{"compound": "NiFeInO4", "space_group": "P2_1/m", "method": "ML-HSE", "predicted electronic band gap [eV]": 2.96}